amorphous (SiO2)0.74(CaO)0.2(SrO)0.06 was studied in ML-r2SCAN+rVV10 (remark: a learned potential made the glass), where its mass per unit volume equals 2.62 g/cc.